crystal & space group & theory & static relative permittivity \\
\hline
HfO$_4$Po & Pnna & ML-r2SCANh & 34.4 \\
Ag$_2$GeInS$_6$Tl & Cc & ML-DFT-r2SCAN & 12.4 \\
PdS$_4$Te & I-4 & ML-DFT-r2SCAN & 13.9 \\
ClAg2BrF8 & P2/m & ML-DFT-r2SCAN & 8.3 \\
As$_7$La$_3$Li$_{12}$ & P1 & ML-DFT-r2SCAN & 23.5 \\
BaIrO$_6$U & P-1 & ML-r2SCAN and HSE06 & 14.2 \\
DyMgRbTe$_3$ & Cmcm & ML-r2SCAN and r2SCAN+rVV10 & 11.2 \\
NaCo(SO4)F·2H2O & P21/m, #11 & ML-r2SCAN+U and HSE06 & 6.38 \\